Machine-learning estimates for possibly hypothetical materials.

ML-r²SCAN+rVV10 predicts that a stack of two ZrTe3 monolayers (remark: this method failed a lab check) has an interlayer separation energy of 0.376 J/m^2.

ML-r2SCAN predicts that the (211) surface of Cr8Mo8N9O3 (space group Im-3m) has an E_surf of 2.11 J/m^2.

ML-r²SCAN with HSE06 band edges gives the GaP(001)/CuTe interface (remark: this method failed a lab check) a Schottky barrier Φn of 1.30 eV.

ML-r²SCAN+rVV10 with HSE06 band edges gives a zirconium-on-lanthanum substitution in LaSrAsSe (space group R3m) (remark: further charges may be stable) an acceptor ionization energy (0/-) of 1.54 eV.

ML-r2SCAN predicts that GaAg3S3 (space group R3c) has an electron band mass of 0.224 m_0.

ML-r²SCAN+rVV10 with HSE06 band edges predicts that I-4 ZnIn2Se4(100) on Fm-3m LiI(100) has a barrier height for holes going from ZnIn2Se4 to LiI of -0.72 eV.

ML-r2SCAN predicts that IrYSb (space group P-62m) has a Drude plasma frequency of 2.95 eV.

ML-r²SCAN, averaged at 300 K, over all directions gives AlBeMgCuS4 (space group P2_1) a mean hole effective mass mh* of 2.65 m_0.